Approximate values: calculated results with some random noise added.

For the upper-bound migration barrier for 3D percolation of Be interstitial migration in hexagonal La2O3 (doubly positive) (remark: The lowest form's or the saddle's largest moves, in the smaller cell and then in HSE06, add up to over 0.8 Å, so HSE06's value is less sure), approximate r²SCAN yields about 1.25 eV.
For the In0.5Al0.5As/In0.5Ga0.5As(001) heterojunction with an interfacial Bi_As defect (sheet concentration of 1.44×10¹⁴ atoms/cm²), approximate HSE gives the segregation energy from bulk In0.5Al0.5As as -0.22 eV.
We consider AlGaN2 (000-1) with an YPt2 overlayer (remark: this method failed its lab check), for which the approximate r²SCAN with HSE06 band edges barrier height Φ_Bn is 0.92 eV.
Density functional theory with approximate HSE puts the ΔE_m for migration in the (0 0 1) plane for diffusion of the F(O)-V(O) complex in hexagonal La2O3 (singly positive) (remark: At the highest saddle the closed shell isn't the lowest electronic state; In r2SCAN a state with 2 unpaired electrons is lower at the lowest form or the saddle, and no path was calculated in it) at 1.44 eV.
Density functional theory with approximate HSE puts the pairing energy (> 0 is attractive) for neutral defects for the Re(Mo)–C(S) complex in 2H-MoS2 (remark: the donor level of Re_Mo is probably too deep) at about 1.39 eV.
Going by approximate r²SCAN+rVV10 with HSE06 band edges, the barrier height Φ_Bp for tetragonal AlInP2 (112) [zincblende (110)] contacted by cubic RhSi (110) (remark: this method failed a lab check: a barrier's change between two metals on one substrate) should be about 0.90 eV.
For a system consisting of AlGaN2 (0001) with a Ta2AlC overlayer (remark: this method failed its lab check), the approximate r²SCAN with HSE06 band edges barrier height Φ_Bp is 1.7 eV.
The (0/2−) thermodynamic transition level above the valence band edge that approximate HSE assigns to the N(O)–F(O) complex in cubic Y2O3 (Ia-3) is about 4.87 eV.
Evaluating the valence band lineup (Al0.6875Ga0.3125As measured from Al0.1875Ga0.8125As) for Al0.6875Ga0.3125As/Al0.1875Ga0.8125As on GaAs(001) with approximate HSE06+SOC gives about -0.46 eV.
The predicted conduction band lineup (WS2 measured from WSe2) for monolayer WS2 stacked on monolayer WSe2, using approximate r²SCAN+rVV10 with HSE06 band edges, is -0.43 eV.
